formula & space group & system & theory & remark & result \\
\hline
LaBO₃(101) (Pnma) deposited on BaS(100) (Fm3̄m) & - & - & ML-r2SCAN+rVV10 & this method failed a lab check & separation work 0.73 J/m² \\
Mn6 O12 Si1 Zr1 & I4₁/acd & - & ML-r2SCAN+U & - & effective mass (holes) 4.1 m₀ \\
As2 Na2 Si1 & Ibam & - & ML-r2SCAN+rVV10 & - & effective mass (holes) 0.78 m₀ \\
K3 Rb1 Sn2 Zn2 & Pmn2₁ & temperature: 300 & ML-r2SCAN+rVV10 & - & isotope-pure κph at T = 300 K, averaged over directions (BTE, r2SCAN) 0.57 W/m-K \\
K₂Se₅ (dipotassium pentaselenide) & P2₁2₁2₁ & (100)-oriented surface, from the bulk band edges & ML-r2SCAN+rVV10 & - & valence band maximum below the vacuum level 4.85 eV \\
Al host with In solute at T = 750 K & - & - & ML-r2SCAN meta-GGA & - & free energy of grain boundary segregation -0.50 eV \\
Al4 Fe1 Lu2 Si2(118) slab & I4/mmm & - & ML-RPBE & - & DFT-RPBE adsorption energy E_ads of H -0.45 eV \\
Mo5 Ta7 & P4/mmm & - & ML-r2SCAN meta-GGA & - & modulus of elasticity in shear 65 GPa \\